Properties predicted by machine learning for possibly hypothetical materials (not first-principles results)

formula  method  remark  Schottky barrier Φ_n [eV]
Cu(110)/GaS monolayer junction  ML-r2SCAN+rVV10 with HSE06 band edges  this method failed a lab check  0.51
Au(111)/BiOCl monolayer junction  ML-r2SCAN+rVV10 with HSE06 band edges  this method failed a lab check  0.13
NiTe₂/PtSe₂ monolayer junction  ML-r2SCAN+rVV10 with HSE06 band edges  this method failed a lab check  0.68
MoSi₂(110)/MoSSe monolayer (S side down) junction  ML-r2SCAN+rVV10 with HSE06 band edges  this method failed a lab check  0.38